Estimates for ideal, clean interfaces

Ta$_2$B(101)/Ti$_2$O(0001) by surrogate r2SCAN+rVV10 -> work of separation (WoS) 4.67 J/m^2
Y(0001) on TiSi2(111) (C49 structure) by surrogate r2SCAN+rVV10 (remark: this method has passed no lab check, and failed one on pairs that react) -> interfacial cleavage energy 3.11 J/m^2
AgAuF$_4$(110)/KBr(110) by surrogate r2SCAN+rVV10 -> work of separation (WoS) 0.79 J/m^2
rhombohedral CuAlO$_2$(11$\bar{2}$0)/SrTiO$_3$(100) by surrogate r2SCAN+rVV10 -> work of separation (WoS) 1.61 J/m^2
LaNi$_2$(111)/YOF(0001) by surrogate r2SCAN+rVV10 (remark: this method failed a lab check: work of separation) -> work of separation (WoS) 0.63 J/m^2
SrN$_6$(011)/PbS(110) by surrogate r2SCAN+rVV10 -> work of separation (WoS) 0.51 J/m^2
Hf$_5$Ge$_3$(10$\bar{1}$1)/1T'-MoTe$_2$(001) by surrogate r2SCAN+rVV10 -> work of separation (WoS) 1.47 J/m^2
ZnSiN$_2$(120)/Li$_3$PO$_4$(100) by surrogate r2SCAN+rVV10 -> work of separation (WoS) 1.99 J/m^2
I4/mmm TiAl3(001) on F-43m ScAuSn(110) by surrogate r2SCAN+rVV10 (remark: this method failed a lab check: work of separation) -> work of separation (WoS) 2.59 J/m^2
Ca$_3$VN$_3$(001)/AgGaS$_2$(101) by surrogate r2SCAN+rVV10 -> work of separation (WoS) 1.38 J/m^2
Cmcm BaPd(111) on Fm-3m ScAs(100) by surrogate r2SCAN+rVV10 -> work of separation (WoS) 1.08 J/m^2
Ni$_3$Sn$_4$(001)/CdTe(100) by surrogate r2SCAN+rVV10 (remark: this method failed a lab check: work of separation) -> work of separation (WoS) 0.65 J/m^2
Fe$_3$Al$_2$Si$_4$(010)/CaZn$_2$As$_2$(0001) by surrogate r2SCAN+rVV10 (remark: this method failed a lab check: work of separation) -> work of separation (WoS) 1.96 J/m^2
Ir(111)/Ta$_3$AlC$_2$(0001) by surrogate r2SCAN+rVV10 -> work of separation (WoS) 6.43 J/m^2
Cd(0001) on MgO(110) (rock salt structure) by surrogate r2SCAN+rVV10 (remark: this method failed a lab check: a work of adhesion's change between two substrates) -> interfacial cleavage energy 0.99 J/m^2
BaCu$_4$S$_3$(010)/cubic ZnS(111)A by surrogate r2SCAN+rVV10 -> work of separation (WoS) 0.56 J/m^2
P63/mmc Ta2AlC(0001) on Pnma Ir2Si(001) by surrogate r2SCAN+rVV10 -> work of separation (WoS) 5.63 J/m^2
P63/mmc NbSe2(0001) on P-3m1 HfS2(0001) by surrogate r2SCAN+rVV10 (remark: this method failed a lab check: work of separation) -> work of separation (WoS) 0.32 J/m^2
HfSiO$_4$(110)/CsICl$_2$(10$\bar{1}$1) by surrogate r2SCAN+rVV10 -> work of separation (WoS) 0.68 J/m^2
Pt$_3$Ge(101)/TiSb$_2$(110) by surrogate r2SCAN+rVV10 -> work of separation (WoS) 2.9 J/m^2
TaB$_2$(0001)/LaPd$_3$(111) by surrogate r2SCAN+rVV10 -> work of separation (WoS) 3.97 J/m^2
CoPt(100)/WN(10$\bar{1}$0) by surrogate r2SCAN+rVV10 -> work of separation (WoS) 2.8 J/m^2
NbIr$_3$(110)/Cr$_2$AlC(0001) by surrogate r2SCAN+rVV10 -> work of separation (WoS) 5.53 J/m^2
ScN(100)/B$_6$As(0001) by surrogate r2SCAN+rVV10 -> work of separation (WoS) 1.79 J/m^2
Pnma ZrPtGe(001) on R-3m LiPb(11-20) by surrogate r2SCAN+rVV10 -> work of separation (WoS) 1.85 J/m^2
B$_6$O(0001)/TiS$_3$(10$\bar{1}$) by surrogate r2SCAN+rVV10 -> work of separation (WoS) 2.34 J/m^2
ScNi$_2$(110)/InP(110) by surrogate r2SCAN+rVV10 (remark: this method failed a lab check: work of separation) -> work of separation (WoS) 2.93 J/m^2
KBr(110)/SnO$_2$(100) by surrogate r2SCAN+rVV10 -> work of separation (WoS) 0.67 J/m^2
CoSn(20$\bar{2}$1)/NbRh$_3$(111) by surrogate r2SCAN+rVV10 -> work of separation (WoS) 3.8 J/m^2
Mo$_2$C(101)/tetragonal HfO$_2$(101) by surrogate r2SCAN+rVV10 (remark: this method failed a lab check: work of separation) -> work of separation (WoS) 1.96 J/m^2
TiRu(110)/HfS$_2$(0001) by surrogate r2SCAN+rVV10 (remark: this method failed a lab check: work of separation) -> work of separation (WoS) 1.96 J/m^2
ZrS$_3$(001)/AlSb(110) by surrogate r2SCAN+rVV10 -> work of separation (WoS) 0.4 J/m^2